Crystal	Functional	Remark	Formation energy E_f [eV/atom]
Al₀.₄₃Si₀.₄₁Ta₀.₁₆OxNy glass (N/(N+O) = 0.34)	ML-DFT-r2SCAN	a learned potential made the glass	-2.28
amorphous Ti44Si41Al15 oxide	ML-DFT-r2SCAN	a learned potential made the glass	-2.97
Ge₃₉Se₅₂Te₉ glass	ML-r2SCAN+D3	a learned potential made the glass	-0.13
amorphous Si55Mg40Y5 oxynitride with 10% N	ML-DFT-r2SCAN	a learned potential made the glass	-2.76